# Predictions of a model fitted to DFT

## KEu4B3N6 in Im-3m
ML-DFT-r2SCAN results
Poisson's ratio: 0.291

## ZrRhIn2 in Pmmn
ML-DFT-r2SCAN results
Poisson's ratio: 0.326